Estimates, from a fitted model

For each compound: ML-estimated Debye temperature θ_D [K]; ML-estimated atomic volume [Å³]; ML-estimated melting point [kelvin]
Ba1 Co2 Si9 | 511, 16.01, 1400
CaNi$_{2}$Ba$_{0.24}$Zn$_{2.76}$ | 310, 17.18, 1100
Mo3 Na2 O12 Pt1 (space group C2/c, No. 15) | 306, 13.22, 1100
Ba1 Co1 O4 Tb1 (space group I4/mmm, No. 139) | 375, 13.80, 1900
CeZrSb | 217, 27.1, 2100
Si3 Zn3 Zr1 | 443, 16.13, 1300
Na$_{0.49}$Al$_{0.98}$Si$_{1.51}$Ga$_{0.014}$ (space group P4/nmm, No. 129) | 414, 20.1, 970
Mn2GePt | 279, 14.38, 1400
PrAl4Sb12 | 234, 27.4, 970
Cd1 Ir1 Ni2 Sn2 | 290, 17.39, 1300
In2 La1 Ni2 | 214, 20.3, 1300
Eu1 Os4 P12 | 466, 15.58, 1800
As8 Eu3 Li6 Ni6 | 256, 16.92, 1300
Ce1 Pt2 (space group P-3m1, No. 164) | 219, 19.41, 2100
Sc3AlC4 | 725, 11.90, 2300
As10 Cd3 Ge3 Mg6 | 266, 23.6, 1100